Surrogate-model predictions

Within surrogate r²SCAN+rVV10, Nb(110) (Im$\bar{3}$m) on top of BaS$_{3}$(101) (P$\bar{4}$2$_{1}$m) (remark: this method failed a lab check: work of separation) is found to have a work of separation of 3.3 J/m².
Within surrogate r²SCAN+rVV10, SrRuO$_{3}$(100) (Pnma) on top of Bi$_{2}$Al$_{4}$O$_{9}$(100) (Pbam) (remark: this method failed a lab check: work of separation) is found to have a work of separation of 2 J/m².
Ti$_{6}$O(0001) (P$\bar{3}$1c) on top of YIr$_{2}$(111) (Fd$\bar{3}$m) was studied in surrogate r²SCAN+rVV10, where its work of separation equals 4.3 J/m².
Within surrogate r²SCAN+rVV10, Nb$_{3}$Pt(110) (Pm$\bar{3}$n) on top of RbHoO$_{2}$(10$\bar{1}$4) (R$\bar{3}$m) (remark: this method failed a lab check: work of separation) is found to have a work of separation of 1.8 J/m².